Surrogate-model predictions

an antifluorite K2Te (111)/trigonal GaPO4 (0001) stack was studied in surrogate r2SCAN+rVV10, where its work of separation W_sep equals 1.25 J/m².

Within surrogate r2SCAN+rVV10, the ZnO (11−20)/V (110) interface (remark: this method failed a lab check: a work of adhesion's change between two substrates) is found to have a work of separation W_sep of 3.2 J/m².

Within surrogate r2SCAN+rVV10, an orthorhombic ZrGe2 (010)/hexagonal WS2 (0001) stack (remark: this method failed a lab check: work of separation) is found to have a work of separation W_sep of 0.87 J/m².

Within surrogate r2SCAN+rVV10, a rhombohedral Zr3O (0001)/trigonal Ta2C (0001) stack is found to have a work of separation W_sep of 5.13 J/m².

Within surrogate r2SCAN+rVV10, Pm-3m NdCd(111) on Fm-3m Ag(100) is found to have a work of separation W_sep of 1.99 J/m².

a cubic ScSe (100)/orthorhombic InSbS3 (001) stack was studied in surrogate r2SCAN+rVV10 (remark: this method failed a lab check: work of separation), where its work of separation W_sep equals 0.7 J/m².

Within surrogate r2SCAN+rVV10, Fm-3m ThSe(100) on I-42d CuAlS2(110) (remark: this method failed a lab check: work of separation) is found to have a work of separation W_sep of 0.78 J/m².

a tetragonal CuAl2 (101)/orthorhombic Pd3B (110) stack was studied in surrogate r2SCAN+rVV10, where its work of separation W_sep equals 3.5 J/m².

a cubic YZn (100)/cubic HfN (100) stack was studied in surrogate r2SCAN+rVV10, where its work of separation W_sep equals 2.18 J/m².

Within surrogate r2SCAN+rVV10, a monoclinic ZrSe3 (001)/rhombohedral GeTe (11-20) stack is found to have a work of separation W_sep of 0.32 J/m².

a cubic LaRh2 (111)/tetragonal FePt (100) stack was studied in surrogate r2SCAN+rVV10, where its work of separation W_sep equals 3.12 J/m².

Within surrogate r2SCAN+rVV10, the TiO2-ended BaTiO3 (001)/Ru (0001) interface (remark: this method failed a lab check: a work of adhesion's change between two substrates) is found to have a work of separation W_sep of 2.25 J/m².

Within surrogate r2SCAN+rVV10, Im-3m Fe(110) on I-42m Cu2CdGeSe4(103) (remark: this method failed a lab check: work of separation) is found to have a work of separation W_sep of 2.36 J/m².

a fcc Rh (110)/orthorhombic Ca3AsN (100) stack was studied in surrogate r2SCAN+rVV10 (remark: this method failed a lab check: work of separation), where its work of separation W_sep equals 2.55 J/m².

Within surrogate r2SCAN+rVV10, Pbcn FeAl3Si2(001) on P63/mmc Be(0001) is found to have a work of separation W_sep of 2.19 J/m².

a cubic ZrC (100)/cubic Li2AgSb (100) stack was studied in surrogate r2SCAN+rVV10 (remark: this method failed a lab check: work of separation), where its work of separation W_sep equals 1.26 J/m².

Within surrogate r2SCAN+rVV10, a cubic Fe (100)/monoclinic Ni3Sn4 (001) stack is found to have a work of separation W_sep of 3.78 J/m².

Within surrogate r2SCAN+rVV10, P4/mmm FePt(001) on P41212 MgAs4(100) (remark: this method failed a lab check: work of separation) is found to have a work of separation W_sep of 3.27 J/m².

Within surrogate r2SCAN+rVV10, a monoclinic HfSe3 (001)/orthorhombic AlGaN2 (100) [wurtzite (11-20)] stack is found to have a work of separation W_sep of 0.37 J/m².

Fm-3m Cu(110) on I4/mcm Co2B(110) was studied in surrogate r2SCAN+rVV10, where its work of separation W_sep equals 4.07 J/m².

a cubic Li2Se (111)/chalcopyrite AgAlTe2 (110) stack was studied in surrogate r2SCAN+rVV10, where its work of separation W_sep equals 0.24 J/m².

a tetragonal CuGaS2 (110)/pyrochlore Ca2Nb2O7 (110) stack was studied in surrogate r2SCAN+rVV10, where its work of separation W_sep equals 0.7 J/m².

Within surrogate r2SCAN+rVV10, P4/mmm FeNi(001) on R-3m BaNiF6(10-10) (remark: this method failed a lab check: work of separation) is found to have a work of separation W_sep of 2.23 J/m².

Cmcm ScGe2(010) on Fm-3m ErAs(100) was studied in surrogate r2SCAN+rVV10, where its work of separation W_sep equals 1.48 J/m².

Within surrogate r2SCAN+rVV10, an α-BaCu2S2 (001)/orthorhombic BaI2 (001) stack is found to have a work of separation W_sep of 0.74 J/m².

Within surrogate r2SCAN+rVV10, a fcc Ag (100)/cubic ZnFe2O4 (100) stack (remark: this method failed a lab check: work of separation) is found to have a work of separation W_sep of 1.45 J/m².

Within surrogate r2SCAN+rVV10, P4mm BaTiO3(100) on F-43m GaSb(100) is found to have a work of separation W_sep of 0.86 J/m².

the ScB2 (10−11)/Ir (111) interface was studied in surrogate r2SCAN+rVV10 (remark: this method has passed no lab check, and failed one on pairs that react), where its work of separation W_sep equals 4.22 J/m².

Within surrogate r2SCAN+rVV10, a cubic Fe (110)/chalcopyrite AgGaTe2 (103) stack (remark: this method failed a lab check: work of separation) is found to have a work of separation W_sep of 2.23 J/m².

Within surrogate r2SCAN+rVV10, a cubic ThN (100)/tetragonal V3B2 (100) stack is found to have a work of separation W_sep of 3.4 J/m².

Within surrogate r2SCAN+rVV10, a hexagonal Zn (0001)/rhombohedral Sb2TeSe2 (0001) stack (remark: this method failed a lab check: work of separation) is found to have a work of separation W_sep of 0.4 J/m².

a cubic CoGa (110)/tetragonal AgIn5Se8 (001) stack was studied in surrogate r2SCAN+rVV10 (remark: this method failed a lab check: work of separation), where its work of separation W_sep equals 0.75 J/m².